These calculated values have been blurred a little, so none is exact

β-Ga2O3, F_O-V_O pair
functional: approximate HSE06
binding energy (positive if they attract) (between neutral defects): 0.11 eV